| Formula | Symmetry | Case | Theory | Remark | Formation energy with Fermi level at valence band top (charge -1) [eV] |
|---|---|---|---|---|---|
| Ba1 Ge1 S4 Si1 | P2$_{1}$/m | substitutional F impurity at the S site, in the growth that favours it most | ML-r2SCAN+rVV10 with HSE06 band edges | further charges may be stable | 3.8 |
| La1 O12 Sb5 | R$\bar{3}$m | substitutional N impurity at the O site, in the growth that favours it most | ML-r2SCAN with HSE06 band edges | further charges may be stable | 5.6 |
| In2 Na2 S1 Te3 | C2 | substitutional La impurity at the In site, in the growth that favours it most | ML-r2SCAN+rVV10 with HSE06 band edges | further charges may be stable | 4.0 |
| Al2 Ga3 O20 Sc5 Zn5 | I4/mcm | substitutional N impurity at the O site, in the growth that favours it most | ML-r2SCAN with HSE06 band edges | further charges may be stable | 4.6 |
| Ag1 F1 Se1 Sr1 | P4/nmm | substitutional Rh impurity at the Ag site, in the growth that favours it most | ML-r2SCAN with HSE06 band edges | further charges may be stable | 3.3 |
| Ag2 S1 Si1 Te2 | Cmc2$_{1}$ | substitutional N impurity at the Te site, in the growth that favours it most | ML-r2SCAN+rVV10 with HSE06 band edges | further charges may be stable | 3.3 |
| Rb3 Te6 U2 Y1 | C2/m | substitutional F impurity at the Te site, in the growth that favours it most | ML-r2SCAN+rVV10 with HSE06 band edges | further charges may be stable | 3.2 |
| Ca1 Ge1 O5 Si1 | C2/c | substitutional Na impurity at the Ca site, in the growth that favours it most | ML-r2SCAN with HSE06 band edges | further charges may be stable | 3.0 |
| Ga2 N3 Sc1 | Imm2 | Ga self-interstitial, in the growth that favours it most | ML-r2SCAN with HSE06 band edges | further charges may be stable | 9.2 |
| scheelite-type CaZnF$_{4}$ | - | H interstitial, in the growth that favours it most | ML-r2SCAN with HSE06 band edges | further charges may be stable | 8.0 |
| P2S3 | C2/m | P on S's site, in the growth that favours it most | ML-r2SCAN+rVV10 with HSE06 band edges | further charges may be stable | 2.3 |
| Ba2 O7 Ti2 Zn1 | P$\bar{4}$2$_{1}$m | substitutional Li impurity at the Zn site, in the growth that favours it most | ML-r2SCAN with HSE06 band edges | further charges may be stable | 2.7 |